| compound | symmetry | functional | longitudinal sound velocity [km/s] |
|---|---|---|---|
| CuMgO2 | C2/m, monoclinic | ML-r²SCAN | 7.2 |